Machine-learning estimates, not calculations

Compound	Symmetry	Case	Method	Result
zinc-blende ZnSe	-	nearest-neighbour pair of Al on the Zn sublattice and one Be atom in place of a host Zn atom	surrogate HSE06	binding energy for Al_Zn(+1) + Be_Zn(0) → Al_Zn–Be_Zn(+1) 0.07 eV
bixbyite In2O3	-	nearest-neighbour pair of substitutional Zr on the In site and Cr at an interstitial site	ML-HSE06	Fermi-level-dependent binding energy at the conduction band's bottom 0.13 eV
HfSiO4	I41/amd	In_Si-Na_Hf complex	estimated HSE06	charge-neutral pair binding energy 1.01 eV
HfZrO4	Pc	Li_Hf substitutional defect as a nearest neighbour of the F_O substitutional defect, an ordered alloy	surrogate HSE06	association energy for F_O(+1) + Li_Hf(-1) → F_O–Li_Hf(0) 0.9 eV
α-Al2O3	R-3c	nearest-neighbor pair of silicon replacing an oxygen atom and lanthanum substituting for aluminum	ML-predicted HSE06	charge-neutral pair binding energy 0.99 eV
beta-Si3N4	P63/m	O substituting for N paired with a Mn atom at an interstitial site	surrogate HSE06	binding energy with the Fermi level at mid-gap 0.36 eV
wurtzite GaN	-	Na on the Ga site beside a La_Ga substitution	ML-HSE06	charge-conserving binding energy for La_Ga(0) + Na_Ga(-1) → La_Ga–Na_Ga(-1) 0.33 eV
hexagonal La2O3	-	complex of a C atom occupying an O site and Sr in place of one La atom	ML-predicted HSE06	binding energy of the 0 complex 0.37 eV
4H-SiC	P63mc	Be on C's site next to Li on C's site	surrogate HSE06	fixed-charge binding energy (q = -4) -1.07 eV
diamond cubic Si	Fd-3m	Cu_i-Li_i complex	estimated HSE06	binding energy of the +1 complex 0.2 eV
germanium	-	nearest-neighbor pair of an extra, interstitial oxygen atom and chlorine substituting for germanium	surrogate HSE06	binding energy (positive if they attract) (Fermi level at the conduction band's bottom) 0.77 eV
monoclinic ZrO2	-	In replacing a Zr atom paired with P in place of one Zr atom	ML-HSE06	E_B (neutral) 4.24 eV
zinc-blende SiGe	F-43m	Se on Ge's site next to interstitial O, an ordered alloy	ML-predicted HSE06	binding energy in the neutral charge state 0.41 eV
zinc-blende GaAs	F-43m	nearest-neighbor pair of niobium on the gallium site and arsenic in place of one gallium atom	estimated HSE06	Fermi-level-dependent binding energy at the conduction band's bottom 0.33 eV
monoclinic HfO2	-	extra, interstitial C atom next to interstitial H	ML-predicted HSE06	binding energy with the Fermi level at mid-gap 0.54 eV
cubic BN	-	complex of Cl replacing a N atom and a Fe_i interstitial	ML-predicted HSE06	complex binding energy, Cl_N(+1) + Fe_i(0) → Cl_N–Fe_i(+1) 1.7 eV
InGaZnO4	P2/m	As on Ga's site next to Y on Zn's site, an ordered alloy	estimated HSE06	binding energy (positive if they attract) (Fermi level at mid-gap) -0.5 eV
rutile GeO2	P42/mnm	complex of manganese on the germanium site and an antimony atom occupying a germanium site	ML-estimated HSE06	binding energy of the 0 complex 0.58 eV
rhombohedral LaAlO3	R-3c	Zr substituting for La and Sn at a site normally held by La side by side	surrogate HSE06	binding energy (positive if they attract) (Fermi level at the conduction band's bottom) 0.22 eV
α-quartz SiO2	-	nearest-neighbour configuration of substitutional Nb on the Si site and the Mg-on-Si substitution	surrogate HSE06	binding energy with the Fermi level at the valence band's top 0.49 eV
C-type Sc2O3	-	Ti_Sc substitutional defect directly beside Ta on the Sc sublattice	ML-HSE06	binding energy (positive if they attract) (Ta_Sc(-2) + Ti_Sc(-1) → Ta_Sc–Ti_Sc(-3)) -0.01 eV
zinc-blende InP	F-43m	As on In's site next to Zn on In's site	ML-HSE06	binding energy (positive if they attract) (As_In(0) + Zn_In(-1) → As_In–Zn_In(-1)) 0.06 eV
wurtzite ZnO	-	nearest-neighbor pair of an extra, interstitial nitrogen atom and a zirconium atom occupying a zinc site	ML-predicted HSE06	binding energy (attraction positive) for Zr_Zn(+2) + N_i(0) → Zr_Zn–N_i(+2) 0.43 eV
tetragonal rutile SnO2	-	Be occupying one Sn site as a nearest neighbour of Mg on the Sn sublattice	surrogate HSE06	association energy for Be_Sn(-1) + Mg_Sn(-1) → Be_Sn–Mg_Sn(-2) 0.84 eV
MgO	Fm-3m	interstitial H beside substitutional Sc on the Mg sublattice	surrogate HSE06	binding energy (positive if they attract) (Sc_Mg(+1) + H_i(+1) → Sc_Mg–H_i(+2)) -0.45 eV
β-Ga2O3	C2/m	S on O's site next to interstitial Ni	ML-predicted HSE06	pair binding energy for a Fermi level at the host's own trapped hole's level -1.93 eV
CuAu-I ordered InGaAs2	P-4m2	interstitial Mn next to interstitial Ni, an ordered alloy	ML-estimated HSE06	energy lowering upon pairing, Mn_i(0) + Ni_i(0) → Mn_i–Ni_i(0) 0.34 eV